Estimates, from a fitted model

For each compound: ML-estimated band gap energy [eV]; ML-estimated bulk modulus [GPa]
Cs0.98Rb0.02F: 9.8 24.6
In1 O8 Rb1 W3: 1.4 133
CaCu0.25Ag0.75P: 1.0 74
HfSe1.18S0.82 [P-3m1]: 1.5 37.4
In1.05Tl1.2Se1.8: 1.0 25.1
Hf4 S13 Sr5: 1.9 75
YCoSiB5O12: 4.2 176
Ge0.2S0.28Pb0.8Se0.72: 0.60 41.2
Li0.8Cu0.2Cl: 4.8 29.5
Ca3.12Nd0.88Bi3: 0.25 41.7
Sn0.93In0.07S: 1.1 33.1
Ag1 Ga1 Se6 Si2: 2.5 36.9
CuInS1.34Se0.66: 1.3 63
Cd1 Cl1 La1 O2: 3.9 82
CuAl0.15Ga0.85Te2: 1.4 52
La1 S3 Sc1: 2.2 79
Li4 Pb1 Se4: 1.4 25.8
TlSbP1.96Ba0.04S6: 2.3 20.5
Cu1.65Ag0.2Zn1.1SnS4.1: 1.5 68
C5 N2 Na1 [Pm]: 2.4 31.1
Zn0.3Hg0.7Se: 0.47 55
Li1.56K2.44BiSbO6: 3.0 60
Hg0.1Cd0.9Te: 1.1 40.6
LaMnS0.97N0.03O: 1.5 79